A fitted model's guesses.

Li2CoMn7Fe2W4O24 (P1), (102) surface by ML-r2SCAN+U+rVV10 => ionization energy 5.0 eV
Lu2SnS5(110) (I4122, no. 98) by ML-r2SCAN+rVV10 => ionization energy 6.3 eV
CdIn2SiSe4(101) (I-42m, no. 121) by ML-r²SCAN => ionization energy 4.8 eV
Nd3ScO6(01-12) (R-3, no. 148) by ML-r²SCAN (remark: 4f levels left out) => ionization energy 4.6 eV
KCuP2Se5(010) (P21/c, no. 14) by ML-r2SCAN+rVV10 => ionization energy 5.0 eV
BiGaP2Te6(0001) (R-3, no. 148) by ML-r2SCAN+rVV10 => ionization energy 5.4 eV
NiAlTaO5 (C2/c), (110) surface by ML-r²SCAN => ionization energy 6.7 eV
In31MoTe16Se32(010) (Cm, no. 8) by ML-r2SCAN+rVV10 => ionization energy 5.3 eV
RbHfAsS(001) (P21/m, no. 11) by ML-r²SCAN => ionization energy 1.3 eV
In7AsP6(10-11) (R3, no. 146) by ML-r2SCAN+rVV10 => ionization energy 5.2 eV
ferric arsenate(010) (Pmn21, no. 31) by ML-r²SCAN => ionization energy 8.2 eV
SrCaAgF5(112) (P4/nmm, no. 129) by ML-r²SCAN => ionization energy 5.8 eV